Estimates, from a fitted model

# ML-estimated linear coefficient of thermal expansion [10⁻⁶/K]; ML-estimated volume per atom [Å³]; ML-estimated bulk modulus [GPa]
Mn0.1Hf0.9 7.9 21.3 108
TeCl2 29.1 29.7 14.9
LiInHg10Te6Se6 7.9 30.1 42.0
Eu1.4Ce0.6SiS4 12.4 23.6 53
Ca3.9Cd0.1YB3O10 7.0 12.46 103
Be2YNbO6 (Fm-3m, cubic) 7.8 10.33 172
LaCr0.7Mg0.3O3 9.3 11.89 166
ordered K1.5Li0.5MoO4 33.1 16.86 28.6
Ni4Au 13.3 12.10 181
Zn3B7ClO13 7.1 9.24 175
CuWO3 9.5 11.73 115
Na0.98Fe0.48Co0.52O2 9.4 10.32 139
NdInS3 12.9 22.2 76
Al0.96Ga0.04As 4.5 22.7 74
Rb0.8K1.2CaC2O6 22.1 14.37 43.2
Cl3Tl 32.5 28.7 12.9